Estimates from a network trained on simulations for known or invented materials (not calculations)

amorphous Hf62Zr17Ta11La10 oxide
functional: ML-r2SCAN with HSE06's shift
remark: a learned potential made the glass; this method failed a lab check
predicted Tauc gap: 5.1 eV

Ag₂AlGaY₄ (R-3m), (0001) surface
functional: ML-r2SCAN
work function: 3.0 eV

(Lu,U)Ox-inserted amorphous SiO₂/HfO₂ (inserted cations: 75% Lu, 25% U)
functional: ML-r2SCAN
remark: a learned potential made the glass; this method failed a lab check; the HfO2 is largely crystalline
threshold shift: -0.14 V

Pm₂Se₃ (Ia-3)
functional: ML-r2SCAN
static dielectric constant: 14

Tl2IrCl5 (Cm)
functional: ML-r2SCAN+U+rVV10
hole mass: 2.2 m_e

orthorhombic GeAsSe(001) deposited on hexagonal MoTe₂(0001)
functional: ML-r2SCAN+rVV10
remark: this method failed a lab check
work of separation: 0.3 J/m²

PdInSn3 (C2/m)
functional: ML-r2SCAN
plasma frequency: 4.8 eV

CdCr₇ (P6₃mc), (11-21) surface
functional: ML-r2SCAN
work function: 4.1 eV

Ca₃MoO₆ (R3)
functional: ML-r2SCAN+U
static dielectric constant: 17

AlLa₃Se₆ (Cmc2₁), neutral selenium vacancy (VSe), Se-rich
functional: ML-r2SCAN
formation energy: 3.9 eV

O₂₄ScW₆Y₃ (P-4), (100) surface
functional: ML-r2SCAN
surface energy: 0.7 J/m²

MgCu₂ on InAlP₂(110)
functional: ML-r2SCAN with HSE06 band edges
remark: this method failed a lab check
electron barrier: 1.0 eV

TiPt8 on O-terminated diamond(110)
functional: ML-r2SCAN
interface energy: 1.3 J/m²

Ga(010) on top of Ta₂C(0001)
functional: ML-r2SCAN+rVV10
remark: this method failed a lab check
work of separation: 3.7 J/m²

4H-SiC–amorphous Ti₀.₇Al₀.₃O₁.₈₅ interface
functional: ML-r2SCAN with hybrid band edges
remark: a learned potential made the glass; this method failed a lab check
electron barrier: -0.2 eV

amorphous lanthanum strontium oxide (Sr/(La+Sr) = 0.34)
functional: ML-r2SCAN with HSE06's shift
remark: a learned potential made the glass; this method failed a lab check
predicted Tauc gap: 4.5 eV

Cu(111) on PbO(001) (litharge structure)
functional: ML-r2SCAN+rVV10
remark: this method failed a lab check
work of separation: 0.7 J/m²

thallium antimonide (TlSb) (P6₃mc)
functional: ML-r2SCAN+rVV10
remark: without LO-TO splitting
highest zone-center phonon: 144 cm⁻¹

Ti₂Cu₃ on GaN(10-10)
functional: ML-r2SCAN
interface energy: -0.3 J/m²

1L WS₂ contacted by CoSi₂(111)
functional: ML-r2SCAN+rVV10
unrelaxed work of separation: 0.4 J/m²

sodium calcium phosphate (NaCaPO₄) (P3m1)
functional: ML-r2SCAN
hole mass: 4 m_e

BeSiO3 (Ibam), (130) surface
functional: ML-r2SCAN
surface energy: 1.1 J/m²

CuMg2F6 (C2/c)
functional: ML-r2SCAN+U+rVV10
formation energy: -3.1 eV per atom

CuZn(110) on top of Li₂CO₃(001)
functional: ML-r2SCAN+rVV10
remark: this method failed a lab check
work of separation: 0.3 J/m²